CsHoSiO4 in P212121 by ML-r2SCAN+rVV10 and r2SCAN -> highest shear-mode piezoelectric charge coefficient 2.1 pC/N
LaGa2(VO4)3 in C2 by ML-r2SCAN+U and HSE06 -> highest shear-mode piezoelectric charge coefficient 25 pC/N
HfGeTeSe2S in P3m1 by ML-r2SCAN+rVV10 and r2SCAN -> highest shear-mode piezoelectric charge coefficient 9 pC/N
Y6ScCdNO9 in Pca21 by ML-r²SCAN -> highest shear-mode piezoelectric charge coefficient 5 pC/N
Ag2HgAsO4 in Pmn21 by ML-r²SCAN -> highest shear-mode piezoelectric charge coefficient 37 pC/N
Sr2Y2S5 in P1 by ML-r2SCAN+rVV10 and r2SCAN -> highest shear-mode piezoelectric charge coefficient 8 pC/N
Au2RuO5 in P1 by ML-r²SCAN -> highest shear-mode piezoelectric charge coefficient 15 pC/N
BaY6Ge3B6O24F2 in P3m1 by ML-r²SCAN -> highest shear-mode piezoelectric charge coefficient 5 pC/N